Surrogate-model predictions

[ML-HSE06] rock-salt MgO, nearest-neighbour pair of the Ge-on-Mg substitution and a single O vacancy (remark: shallow levels aren't counted): transition level above valence band (0/-2) = 5.66 eV
[ML-predicted HSE06] wurtzite AlN (P63mc), As-on-N substitution and a single Ti atom replacing Al on neighbouring sites (remark: shallow levels aren't counted): +1/0 level, VBM-referenced = 3.54 eV
[surrogate HSE06] hexagonal La2O3, C on La's site next to Ta on La's site (remark: shallow levels aren't counted): ε(-1/-3) referenced to the valence band edge = 4.14 eV
[ML-HSE06] zinc-blende BAs, complex of Ge substituting for B and S in place of one As atom (remark: shallow levels aren't counted): +2/0 level relative to the VBM = 0.89 eV
[ML-predicted HSE06] diamond-cubic Ge (Fd-3m, cubic), interstitial vanadium atom next to an interstitial vanadium atom (remark: shallow levels aren't counted): ε(+2/+1) − E_v = 0.27 eV
[estimated HSE06] monoclinic HfO2 (P21/c), Nb on Hf's site next to Si on O's site (remark: shallow levels aren't counted): transition level for +5/+3 relative to the VBM = 2.23 eV
[ML-estimated HSE06] monoclinic ZrO2 (P21/c), one Sb atom in place of a host Zr atom and one H atom in an interstitial position side by side (remark: shallow levels aren't counted): 0/-2 charge-state transition energy above the VBM = 4.23 eV
[estimated HSE06] β-Si3N4, substitutional Hf on the Si site adjacent to a single Li atom replacing Si (remark: shallow levels aren't counted): location of ε(0/-1) above the valence band edge = 0.83 eV